crystal; space group; case; theory; remark; result
tetragonal CaZrN2; I41/amd; Ca_Zr; ML-r²SCAN with HSE06 band edges; further charges may be stable; E(0/−) - E_VBM 0.0 eV
Zr3InZn2; Cmmm; -; ML-r²SCAN; -; bulk resistivity at room temperature 46 uOhm cm
trigonal CdNiIO6; P-31c; (0001) surface, from the bulk band edges; ML-r²SCAN; -; valence band maximum below the vacuum level 6.2 eV
P63mc AlN(10-10)/P4/nmm BiOI(001) interface; -; -; ML-r²SCAN+rVV10 with HSE06 band edges; -; valence band offset of AlN with respect to BiOI 0.5 eV
Y5Si3 on SiGe(110); -; -; ML-r²SCAN with HSE06 band edges; this method failed a lab check; ΦBn 0.5 eV
amorphous Mg60Si32Sr8 oxide; -; -; an ML model of a learned potential; -; ρ_mass 3.0 g/cm^3
Co3CuNi12SnBi3; R-3m; neutral Cu vacancy, Cu-rich; ML-r²SCAN+rVV10; -; ΔEf 0.7 eV
Immm RbO(011) covered by Fm-3m NbN(100), coincidence cell 2; -; -; ML-r²SCAN+rVV10 with HSE06 band edges; this method failed a lab check; ΦBn 2.6 eV
trigonal Co2Ga; P-3m1; -; ML-r²SCAN; -; predicted E_gap 0.0 eV
K2TiAs2; Ibam; Ti on K's site, in the growth that favours it most; ML-r²SCAN with HSE06 band edges; further charges may be stable; formation energy with the Fermi level at midgap 1.9 eV
Na4Al3Si3Se12; P-43n; at 300 K; ML-r²SCAN; -; κ_lat without phonon-isotope scattering 0.5 W/m-K
RuCd7As16; I222; -; ML-r²SCAN+rVV10; -; hole effective mass 0.9 m_e